MoNi₄/AlSb (110) | ML-r2SCAN with HSE06 band edges (remark: this method failed a lab check) | barrier height ΦBn 0.91 eV
CdGa2Te2Se2 (C2) | ML-r2SCAN+rVV10 | estimated VBM–CBM gap 1.49 eV
Ag₆GeO₈S (#141), Co replacing Ge | an ML model of the study of a defect (r2SCAN, against HSE06's band edges) (remark: further charges may be stable) | formation energy of the defect with the Fermi level at mid-gap, under growth conditions that favour it 1.27 eV
Cu₉Pb₇ (#187) | ML-r²SCAN | average linear thermal expansivity at room temperature 20.4 10⁻⁶/K
Ba4Cu3Zn (Pmm2) | ML-r²SCAN | estimated VBM–CBM gap 0.00 eV
CaCr₆Ge₆(10-10) (#191) | ML-r²SCAN | E_surf 1.30 J/m^2
amorphous Ge12Si19As48Te21 | an ML model of a learned potential | density ρ 4.52 g cm⁻³
crystalline NbTaC2 on amorphous HfO2 with 7 O/nm² between them | ML-r²SCAN (remark: a learned potential made the glass) | W_sep (unrelaxed) 2.62 J/m^2
CoPd₃(0001) (#166) | ML-RPBE | RPBE ΔE_ads(*N) 0.82 eV
amorphous Hf38Al37Si25 oxide | ML-r2SCAN+rVV10 (remark: a learned potential made the glass) | density ρ 5.55 g cm⁻³
Br₆InK₂Tl₃ (#12) | ML-HSE | estimated VBM–CBM gap 2.83 eV
ReTa₂(0001) (#194) | ML-RPBE | CO adsorption energy (RPBE) -2.27 eV
NiSi₂ (111)/arsenene monolayer junction | ML-r2SCAN+rVV10 | Wad (unrelaxed) 0.73 J/m^2
Nb4Ge3 (C2/c) | ML-PBEsol+SOC | bulk resistivity at room temperature 96 micro-ohm cm
InP/ZnSTe (Te fraction 0.375) heterostructure on a (001) InP substrate | ML-HSE06+SOC (remark: this method failed a lab check) | valence band offset of the first layer with respect to the second layer -0.14 eV
B₂Ba₂MgO₆ (#166), K replacing Ba, optimal growth conditions for forming the defect | ML-r2SCAN with HSE06 band edges (remark: further charges may be stable) | E_form (EF at midgap) -1.31 eV
Se₄SnY₂ (#36) | ML-r2SCAN+rVV10 | estimated VBM–CBM gap 1.15 eV
Li22Cu4O13 (I4/m), O migration by the vacancy mechanism, charge: 2, path: the easiest | ML-HSE06 on a learned potential's paths | diffusion energy barrier 1.44 eV
Fe₄Mn₃O₂₄V₆ (#2) | ML-r2SCAN+U and HSE06 | total (electronic + ionic) dielectric constant 13.7
Mo₂O₁₄P₄Zn (#15) | ML-r2SCAN+U (remark: without LO-TO splitting) | highest optical phonon frequency at Γ 1260 cm-1
INi₈SY₈ (#75) | ML-r²SCAN | estimated VBM–CBM gap 0.00 eV
CoFeNiS₄ (#12) | ML-r2SCAN, quasi-harmonic to first order | αV/3 at room temperature (r2SCAN) 10.4 10⁻⁶/K
C₄H₇O₄N₇ (#2) | ML-r2SCAN+rVV10 | K0 18.5 GPa
FeNi₄Pt₃ (#71) | ML-r²SCAN | Drude plasma frequency 5.36 eV
PbTi2O6 (Ima2) | ML-r2SCAN+rVV10 | formation energy from the elements -2.53 eV atom⁻¹
F₇Fe₂Li₃ (#15) | ML-HSE | electronic dielectric constant 2.16
AlAsSb (Sb fraction 0.25)/AlAsSb (Sb fraction 0.5) heterostructure on a (001) Ge substrate | ML-HSE06+SOC (remark: this method failed a lab check) | valence band offset of the first layer with respect to the second layer -0.29 eV
Ni (111) on a Si-terminated A15-type V₃Si (111) substrate | ML-r2SCAN+rVV10 (remark: this method failed a lab check) | work of interfacial separation per unit area 4.28 J/m^2
Cu₃₇Pb₄Pd₃₇ (#147) | ML-r²SCAN | formation energy from the elements -0.14 eV atom⁻¹
amorphous In59Ta41 oxide | ML-r2SCAN+rVV10 (remark: a learned potential made the glass) | Young's modulus E 102 GPa
amorphous La54S46 oxynitride with 12% N | ML-HSE (remark: a learned potential made the glass) | estimated bandgap energy with band tails included 4.68 eV
Sr4Ca11ZnO16 (I4/mmm) | ML-r²SCAN | modulus of rigidity (G) 71 GPa